All values below are estimates from a machine-learned model of what the named method would give, not calculations or measurements. Some random noise has been added.

Using estimated r2SCAN, we find that the solute segregation energy (energy with the dopant at its preferred interface site less that with it in the semiconductor) for the scandium interstitial at an interface site in the HfGe₂/Si(001) stack (remark: an idealized interface) is -1.5 eV.
For the Se_Te-Hf_i associate in cadmium telluride, the association energy for neutral defects (positive if bound) expected from estimated HSE06 is 0.5 eV.
What does estimated HSE06 give for the Eb (positive means attraction) for neutral defects of Pt_Ge–Coᵢ in zinc-blende Si₀.₅Ge₀.₅ (alloy with ordered site occupancy)? 1.4 eV.
Estimated work of adhesion (energy per area to part the interface into relaxed surfaces, leaving the impurity where the energy is lower) for a layer of Pt(111) on a substrate of SiO₂(001) (α-cristobalite type) with a sheet density of 6.3e14 chlorine atoms per cm² sandwiched between them (remark: not checked against measurements) (estimated r2SCAN): 0.66 J/m2.
